Values estimated by a neural network for known or invented materials (not first-principles results)

With ML-HSE06 on a learned potential's paths, we obtain for interstitial beryllium (Beᵢ) diffusion in tetragonal magnesium beryllium tin phosphide (MgBeSn₂P₄) (space group I4̄) (ion charge: 1, path: the easiest) a migration energy barrier of 0.96 eV.

With ML-HSE06 on a learned potential's paths, we obtain for strontium vacancy (V_Sr) diffusion in cubic strontium niobium oxide (Sr₂Nb₂O₇) (space group Fd3̄m) (ion charge: 2, path: the easiest) a migration energy barrier of 1.95 eV.